Task: estimate the ML-r2SCAN+rVV10 result for Cs4Y2GaCo2CuSe9 (I222) (remark: without LO-TO splitting).
Answer: highest phonon wavenumber at q = 0 (without LO–TO splitting) 275 1/cm

Q: What does ML-r2SCAN+U give for La3SmFe4O12 (lanthanum samarium iron oxide) (#6) (remark: without LO-TO splitting)?
A: The highest phonon wavenumber at q = 0 (without LO–TO splitting) is 663 1/cm.

Q: What does ML-r²SCAN give for C2H12Br4HgN2O (P21/m) (remark: without LO-TO splitting)?
A: The highest phonon wavenumber at q = 0 (without LO–TO splitting) is 3712 1/cm.

Q: What does ML-r2SCANh give for titanium oxynitrate (#36) (remark: without LO-TO splitting)?
A: The highest phonon wavenumber at q = 0 (without LO–TO splitting) is 1791 1/cm.

Task: estimate the ML-r²SCAN result for SmBi2O4Cl (#123) (remark: without LO-TO splitting).
Answer: highest phonon wavenumber at q = 0 (without LO–TO splitting) 531 1/cm

Task: estimate the ML-r²SCAN result for Ra2Al2O5 (radium aluminum oxide) (#12) (remark: without LO-TO splitting).
Answer: highest phonon wavenumber at q = 0 (without LO–TO splitting) 833 1/cm

Task: estimate the ML-r2SCAN+rVV10 result for Bi2SeS2 (R-3m) (remark: without LO-TO splitting).
Answer: highest phonon wavenumber at q = 0 (without LO–TO splitting) 251 1/cm

Task: estimate the ML-r²SCAN result for copper(II) hexafluorotitanate (#154) (remark: without LO-TO splitting).
Answer: highest phonon wavenumber at q = 0 (without LO–TO splitting) 655 1/cm

Task: estimate the ML-r2SCAN+rVV10 result for V6CdSiGe3S15 (#164) (remark: without LO-TO splitting).
Answer: highest phonon wavenumber at q = 0 (without LO–TO splitting) 490 1/cm

Q: What does ML-r2SCAN+rVV10 give for intermetallic Ti5Os8Sn3 (#221) (remark: without LO-TO splitting)?
A: The highest phonon wavenumber at q = 0 (without LO–TO splitting) is 282 1/cm.

Task: estimate the ML-r²SCAN result for Zn6CF16 (#217) (remark: without LO-TO splitting).
Answer: highest phonon wavenumber at q = 0 (without LO–TO splitting) 992 1/cm

Task: estimate the ML-r²SCAN result for LiNbMoO6 (lithium niobium molybdenum oxide) (#146) (remark: without LO-TO splitting).
Answer: highest phonon wavenumber at q = 0 (without LO–TO splitting) 943 1/cm

Task: estimate the ML-r²SCAN result for Bi2O2(TeO4) (#15) (remark: without LO-TO splitting).
Answer: highest phonon wavenumber at q = 0 (without LO–TO splitting) 749 1/cm

Q: What does ML-r²SCAN give for Li4NpO5 (lithium neptunium oxide) (#87) (remark: without LO-TO splitting)?
A: The highest phonon wavenumber at q = 0 (without LO–TO splitting) is 681 1/cm.

Task: estimate the ML-r2SCAN+U result for Mn4B6O13 (#187) (remark: without LO-TO splitting).
Answer: highest phonon wavenumber at q = 0 (without LO–TO splitting) 1301 1/cm

Task: estimate the ML-r²SCAN result for Sr8Be2TiSn5Ga4O28 (#1) (remark: without LO-TO splitting).
Answer: highest phonon wavenumber at q = 0 (without LO–TO splitting) 854 1/cm